A machine-learned model estimated all of the following values to approximate the stated functional; they are not calculations or measurements. Some random noise has been added.

Based on ML-predicted HSE, the binding energy Eb for neutral defects (> 0 is attractive) for the V_Zn-Pd_Zn complex in wurtzite zinc(II) oxide (P6_3mc, #186) is estimated at about 2.54 eV.
For the magnesium(0001)/B-terminated vanadium diboride (0001) (aluminium diboride structure) stack with 5.0e14 Cl atoms per square centimetre between the layers (remark: not checked against measurements), ML-predicted r²SCAN gives the separation energy per unit area (after relaxation, impurity kept on the side that minimizes the energy) as 1.90 J/m2.
Going by ML-predicted HSE, the cumulative binding energy for a vacancy whose nearest neighbours include one Te and three Ga in diamond cubic Si (Fd-3m) (remark: all defects neutral) should be 7.0 eV.
Method: ML-predicted r²SCAN; property: segregation energy (minimum dopant energy over interface sites minus its energy within the semiconductor); structure: Ga occupying one Ge site at the germanium(100) face beneath a layer of amorphous Al$_2$Si$_2$O$_7$ (remark: an idealized interface; a learned potential made the glass); value: -0.49 eV.
Going by ML-predicted r²SCAN, the interface segregation energy for one Ta atom in an interstitial position at the plane of contact between lutetium and silicon(110) (remark: an idealized interface) should be about -3.38 eV.
For the H_{i}-Se_{O} associate in monoclinic hafnium oxide, ML-predicted HSE gives the association energy for neutral pair from neutral constituents (> 0 is attractive) as 0.44 eV.
As for a La_Ti-Li_i pair in rutile O2Ti (No. 136), the binding energy of the complex (energy cost of separating the pair) for neutral pair from neutral constituents with ML-predicted HSE comes out at 3.4 eV.
With ML-predicted r2SCAN+rVV10, the work of adhesion (energy per area to part the interface into relaxed surfaces, leaving the impurity where the energy is lower) for a film of palladium(111) on molybdenum monocarbide (10$\bar{1}$0) (tungsten carbide structure) with an amount of N equivalent to 0.83 ML at the interface (remark: this method has passed no lab check, and failed one on pairs that react) is 1.2 J/m2.
Estimated work of adhesion (energy per area to part the interface into relaxed surfaces, leaving the impurity where the energy is lower) for tin(100) on zinc tungstate (010) (wolframite structure) with 3.3e14 atoms/cm² of S trapped beneath the film (remark: not checked against measurements) (ML-predicted r²SCAN): 0.3 J/m2.
What does ML-predicted r²SCAN give for the segregation energy of Li at an interstitial site at the buried interface of niobium-germanium-covered silicon(111) (remark: an idealized interface)? about -1.0 eV.
The segregation energy (final minus initial energy as the dopant leaves the semiconductor interior for the best interface site) obtained with ML-predicted r²SCAN for a single Sc interstitial at the buried interface of amorphous Al$_{0.5}$Ca$_{0.5}$O$_{0.91}$N$_{0.23}$-covered Si$_3$Ge(001) (remark: an idealized interface; a learned potential made the glass) is about -1.95 eV.
The ML-predicted r²SCAN prediction for the segregation energy (minimum dopant energy over interface sites minus its energy within the semiconductor) of the Ta interstitial at the silicon(111) face beneath a layer of Mo$_3$Ga (relaxed from COD 4003990) (remark: an idealized interface) is about -2.85 eV.
The table lists the ML-predicted r²SCAN dopant segregation energy (best interface site relative to the semiconductor interior, negative if the interface is preferred) for a single S atom replacing Si in the interfacial region of beryllium/SiGe(100) (remark: an idealized interface) as -2.2 eV.
If ML-predicted HSE is used for the Ga(Si)–Naᵢ center in elemental silicon-I, the resulting binding energy of the complex (neutral pair from neutral constituents, positive if bound) is 1.56 eV.
If ML-predicted r²SCAN is used for the O interstitial at the boundary between silicon(110) and a film of gallium (remark: an idealized interface), the resulting minimum segregation energy (interface minus semiconductor interior, at the most favourable site) is -0.3 eV.
